Surrogate-model predictions

At the surrogate HSE06 level, a complex of P replacing an In atom and a V_In vacancy in CuAu-type InGaAs2 (an ordered alloy) shows an equilibrium binding energy at the conduction band's bottom of 1.26 eV.